A fitted model's guesses for real and hypothetical materials.

With ML-r2SCAN, we obtain for NiPtCu in I4mm a bulk modulus of 210 GPa. Calculations on the (211) facet of CaMg3Zn12Te16 in I-43m with ML-r2SCAN yield a surface energy of 0.44 J/m2. Calculations on the (1-10) facet of Fe2InAs3O12 in P-1 (from the bulk band edges) with ML-r²SCAN+U yield an ionization potential of 8.26 eV. With ML-r²SCAN+rVV10, we obtain for YOF(0001) [R-3m]/InS(010) [Pnnm] (remark: this method failed a lab check) a work of separation of 0.45 J/m². Calculations on monolayer Sb2Te3 on Mo(100) with ML-r²SCAN+rVV10 with HSE06 band edges (remark: this method failed a lab check) yield an electron barrier of -0.17 eV. Calculations on interstitial Mg in Y3W2SbO12 in Pc with an ML model of the study of a defect (r²SCAN, against HSE06's band edges, with one trapped carrier's self-interaction removed) (remark: further charges may be stable) yield a defect's formation energy in mid-gap, under the growth that favours it of 1.41 eV. Calculations on a-S50Ge47Sb3 with an ML model of a learned potential yield a density of 3.61 g/cm³. Calculations on EuTiBe3RuS5 in P-4 with ML-r2SCAN yield a predicted band gap of 0.00 eV. Calculations on Y3ZnAl2 in P4/mmm with ML-PBEsol yield a resistivity at 300 K of 37.9 μΩ cm. Calculations on a neutral vacancy on the B sublattice in Hf4B3C2 in Cmcm (B-rich) with ML-r2SCAN yield a formation energy of 2.33 eV. Calculations on the NiTe2–1L WSSe (S side down) interface with ML-r²SCAN+rVV10 with HSE06 band edges (remark: this method failed a lab check) yield an electron barrier of 0.64 eV. Calculations on Ba3Nb2O8(0001) [R-3m] on top of Ba3Nb2O8(01-12) [R-3m] with ML-r²SCAN+rVV10 with HSE06 band edges yield a valence offset (film less substrate) of 0.25 eV.